Estimated by a model fitted to DFT

According to ML-estimated r²SCAN+rVV10, Fm-3m Co2FeAl(111) on R-3m PtTe(0001) has an interfacial work of separation of 2.47 J m⁻².
At the ML-estimated r²SCAN+rVV10 level, a gallium(III) selenide (010)/calcium sulfide (100) stack shows an interfacial work of separation of 0.6 J m⁻².
According to ML-estimated r²SCAN+rVV10, Al3Sc(111) in contact with TaN-terminated tantalum nitride (11−21) (ε-TaN type) (remark: this method has passed no lab check, and failed one on pairs that react) has an interfacial work of separation of 2.4 J m⁻².
According to ML-estimated r²SCAN+rVV10, a discandium carbide (10-10)/scandium trialuminide (111) stack has an interfacial work of separation of 1.95 J m⁻².
At the ML-estimated r²SCAN+rVV10 level, an iridium oxide (110)/ScNiBi(100) stack (remark: this method failed a lab check: work of separation) shows an interfacial work of separation of 3.11 J m⁻².
According to ML-estimated r²SCAN+rVV10, a nickel monoaluminide (110)/ytterbium(111) stack has an interfacial work of separation of 2.42 J m⁻².
At the ML-estimated r²SCAN+rVV10 level, Im-3m V(110) on P6/mmm SrPd5(10-10) shows an interfacial work of separation of 4.69 J m⁻².
According to ML-estimated r²SCAN+rVV10, a silver(111)/tantalum arsenide (101) stack has an interfacial work of separation of 1.84 J m⁻².